Calculated results with some random noise added

With approximate HSE06 hybrid DFT, we obtain for Cl on O's site next to interstitial O in monoclinic ZrO2 in P21/c (remark: Cl_O–O_i(+3) has rearranged away from the named sites) a transition level below conduction band (+3/+1) of 4.64 eV.
Calculations on a pair made of substitutional tantalum on the hafnium site and substitutional yttrium on the zirconium site in ordered Hf0.5Zr0.5O2 in Pc, no. 7 (ordered mixed crystal) with approximate HSE06 hybrid DFT (remark: some electrons of Ta_Hf–Y_Zr(-3) may be the host's own) yield a transition level below conduction band (-1/-3) of 0.33 eV.